All values below are estimates from a machine-learned model of what the named method would give, not calculations or measurements. Some random noise has been added.

Density functional theory with estimated HSE06 puts the pair dissociation energy (energy needed to split the neutral pair into isolated neutral defects) for substitutional N on the O site in the first coordination shell of substitutional Sn on the Ge site in quartz-type GeO2 at -0.1 eV.
The predicted binding energy (separated minus paired, all defects neutral) for a complex of C on the Si sublattice and F substituting for Si at nearest-neighbour separation in SiGe, using estimated HSE06, is about 0.39 eV.
Here the defect-pair binding energy for a single Bi atom replacing O with an interstitial Ag atom as its nearest neighbour in Al2O3 (R-3c) (remark: all defects neutral) is given by estimated HSE06 as 5.15 eV.
Here the dopant segregation energy for an interface between amorphous Ti0.6Zn0.4O1.6 and SiGe(001) containing an interstitial Al atom (remark: an idealized interface; a learned potential made the glass) is given by estimated r2SCAN as -4.9 eV.
Estimated HSE06 defect-defect binding energy for a pair of adjacent defects in Ge (Fd-3m) comprising the S_Ge substitutional defect and a single W atom replacing Ge (remark: all defects neutral): 1.7 eV.
As for LaSe on Si(111) with the F_i defect at the interface (remark: an idealized interface), the dopant segregation energy (positive if the dopant prefers the semiconductor interior to every interface site) with estimated r2SCAN comes out at about -3.35 eV.
At the estimated HSE06 level, the defect binding energy (pair and separate parts all uncharged, positive means bound) for a pair of adjacent defects in GaP (F-43m) comprising a single Ta interstitial and an extra Ag atom between lattice sites is 0.3 eV.
If you need the segregation energy (energy change on moving the dopant from inside the semiconductor to its most stable interface site) for Zn at an interstitial site at an interface site in the HfGe (FeB type)/Si(111) stack (remark: an idealized interface), estimated r2SCAN gives -1.9 eV.
Estimated HSE06 binding energy (energy released when two neutral defects form a neutral pair) for bulk hexagonal BN in which a vacancy on the B sublattice has captured Li at an interstitial site: 6.4 eV.
Question: For a substitutional As atom and the Re_Si substitutional defect side by side in Si, what is the binding energy (drop in energy from two distant neutral defects to one neutral pair) in estimated HSE06? Answer: about 1.3 eV.
Note on the 1NN complex of interstitial Mn with the Ti-on-Si substitution in Si: defect-pair binding energy (all species neutral, positive for attraction) with estimated HSE06 is 1.5 eV.
The predicted impurity-modified work of separation for a layer of Ir(111) on a substrate of Ru-ended RuSi(111) (caesium chloride structure) with 4.6 Mn atoms per square nanometre sandwiched between them (remark: this method has passed no lab check, and failed one on pairs that react), using estimated r2SCAN+rVV10, is 4.5 J/m2.
In this work, the dopant segregation energy (best interface site relative to the semiconductor interior, negative if the interface is preferred) for the Zr5Ge3/Si(001) interface with an interstitial Au atom (remark: an idealized interface) at the estimated r2SCAN level is about -4.5 eV.
In the estimated HSE06 description of the 1NN complex of the Ti_i defect with a single Fe interstitial in orthorhombic Si2N2O, the pairing energy (isolated neutral defects minus neutral pair, positive if bound) is about 2.8 eV.
